compound, space group, theory, enthalpy of formation [eV/atom]
IrSr3Ge3, Cmcm, ML-DFT-r2SCAN, -0.6
Rb3AuSeO, Cc, ML-r2SCAN+rVV10, -1.1